Values estimated by a neural network for materials that may not exist:

According to ML-r²SCAN, a (121)-oriented surface of thorium(IV) oxide (Pbca) has an ionization potential (IP) of 6.0 eV.
According to ML-r2SCAN+rVV10, the (100) surface of BaAu2S2 (I41/amd) has an ionization potential (IP) of 4.8 eV.
At the ML-r2SCAN+U level, the (110) surface of BiSbO2S (C2/m) shows an ionization potential (IP) of 5.1 eV.
According to ML-r2SCAN+rVV10, a (210)-oriented surface of SrLaAlS4 (P21/m) has an ionization potential (IP) of 5.5 eV.
According to ML-r²SCAN, a (11-1)-oriented surface of zirconium pyroarsenate (C2) has an ionization potential (IP) of 8.1 eV.
According to ML-r²SCAN, a (310)-oriented surface of Rb2PaTaO6 (P4mm) has an ionization potential (IP) of 4.7 eV.
According to ML-r²SCAN, a (010)-oriented surface of ScOsO4 (P2/c) has an ionization potential (IP) of 5.5 eV.
According to ML-r2SCAN+rVV10, the (411) surface of MgS3 (Im-3m) has an ionization potential (IP) of 5.4 eV.
According to ML-r²SCAN, the (110) surface of AuP2 (P43212) has an ionization potential (IP) of 5.1 eV.
According to ML-r2SCAN+rVV10, the (011) surface of ZrO(NO3)2 (P-1) has an ionization potential (IP) of 8.6 eV.
At the ML-r²SCAN level, a (110)-oriented surface of Cu2CdSiSeS3 (Pmn21) shows an ionization potential (IP) of 5.0 eV.
At the ML-r2SCAN+U+rVV10 level, a (11-1)-oriented surface of thallous tungstate (C2) shows an ionization potential (IP) of 5.9 eV.